Ti2Si [P-62m], (20-21) surface | ML-r²SCAN | work function 4.0 eV
SrPtO3 [Cmcm] | ML-HSE | electronic permittivity 5.7
bilayer ReSeS | ML-r2SCAN+rVV10 (remark: this method failed a lab check) | work of separation 0.33 J/m²
Na4TiO4 [I4/m] | ML-r2SCAN and HSE06 | static dielectric constant 6.3
glassy AgSbSe (atomic ratio Ag:Sb:Se = 28:29:43) | ML-r2SCAN+rVV10 (remark: a learned potential made the glass) | formation energy -0.1 eV/atom
amorphous Si58Hf19Y13Sr10 oxide | ML-r2SCAN+rVV10 (remark: a learned potential made the glass) | Young's modulus 80 GPa
BN(0001) (P63/mmc) deposited on Bi2Ti4O11(20-1) (C2/c), fit 2 | ML-r2SCAN+rVV10 (remark: this method failed a lab check) | work of separation 0.3 J/m²
ordered ZnSn0.5Si0.5As2 [I-4] | ML-r²SCAN | mean lattice thermal conductivity with one isotope of each element at 300 K by the Boltzmann equation in r2SCAN 16 W/(m K)